Estimated by a model fitted to DFT

At the ML-estimated r2SCAN+rVV10 level, NbSi2 (0001)/Ac (111) shows a work of separation of 2.57 J/m².